Surrogate-model predictions

ML-predicted r²SCAN+rVV10 predicts that Fm-3m Cs2PbCl6(110) on Ama2 Sr2GeSe4(100) has an interface separation energy of 0.55 J/m^2.
ML-predicted r²SCAN+rVV10 gives MgCu2-type YNi2 (111)/monoclinic BiSe2 (100) (remark: this method failed a lab check: work of separation) an interface separation energy of 2.85 J/m^2.
ML-predicted r²SCAN+rVV10 predicts that the TiO2 (110) (rutile structure)/AgMg (110) interface (remark: this method failed a lab check: a work of adhesion's change between two substrates) has a work of interfacial separation per unit area of 1.62 J/m^2.
ML-predicted r²SCAN+rVV10 gives tetragonal MoSi2 (110)/rhombohedral Bi2GeTe4 (0001) (remark: this method failed a lab check: work of separation) an interface separation energy of 1.42 J/m^2.